According to ML-r²SCAN, CsSr₂Mn₄Hg₂P₄ [I4/mmm] has a largest atomic magnetic moment of 3.8 μB.

According to ML-r²SCAN+U, Fe2Te3V(PO4)6 [P1] has a C66 of 30 GPa.